Surrogate-model predictions

## monoclinic HfO2 (P21/c), Al on Hf's site next to interstitial Cu
ML-predicted HSE06 results
binding energy (positive if they attract) (Al_Hf(-1) + Cu_i(+1) → Al_Hf–Cu_i(0)): 1.07 eV

## rutile stannic oxide, Hᵢ–C_O pair
ML-predicted HSE06 results
binding energy (positive if they attract) (C_O(-1) + H_i(+1) → C_O–H_i(0)): 1.15 eV

## wurtzite GaN (P63mc), Lu on Ga's site next to Sc on Ga's site
estimated HSE06 results
binding energy (positive if they attract) (Lu_Ga(0) + Sc_Ga(0) → Lu_Ga–Sc_Ga(0)): -0.01 eV

## 4H-SiC (P63mc), Ni on Si's site next to S on Si's site
ML-estimated HSE06 results
binding energy (positive if they attract) (Ni_Si(-2) + S_Si(+1) → Ni_Si–S_Si(-1)): 1.28 eV

## α-quartz silicon dioxide (P3₂21, #154), Se_O–Sb_Si pair
ML-HSE06 results
binding energy (positive if they attract) (Sb_Si(+1) + Se_O(+2) → Sb_Si–Se_O(+3)): -0.79 eV

## A-lanthanum(III) oxide, V_La–Be_La pair
ML-HSE06 results
binding energy (positive if they attract) (Be_La(0) + v_La(0) → Be_La–v_La(0)): 1.01 eV

## wurtzite aluminum nitride (P6₃mc, #186), Liᵢ–Mg_Al pair
estimated HSE06 results
binding energy (positive if they attract) (between neutral defects): 5.73 eV

## Si2N2O (Cmc21), As on Si's site next to Fe on Si's site
surrogate HSE06 results
binding energy (positive if they attract) (Fermi level at the valence band's top): 0.16 eV

## cubic gallium(III) phosphide, Coᵢ–V_Ga pair
estimated HSE06 results
binding energy (positive if they attract) (between neutral defects): 2.69 eV

## bixbyite In2O3 (Ia-3), Li on In's site next to interstitial Fe
estimated HSE06 results
binding energy (positive if they attract) (between neutral defects): 5.06 eV

## cubic diamond (carbon), Liᵢ–Fᵢ pair
ML-estimated HSE06 results
binding energy (positive if they attract) (between neutral defects): 6.61 eV

## silicon-I, Se_Si–Sb_Si pair
estimated HSE06 results
binding energy (positive if they attract) (Fermi level at the conduction band's bottom): 0.78 eV